Predictions of a model fitted to DFT for materials that may not exist:

Al2SiO5 (101)–Hf (0001) interface | ML-r²SCAN+rVV10 with HSE06 band edges | n-type Schottky barrier height 2.21 eV